crystal	symmetry	method	predicted bandgap energy [eV]
tetragonal S$_4$NiPdC$_{12}$	P4/mmm	ML-GW (G0W0 from r²SCAN)	1.48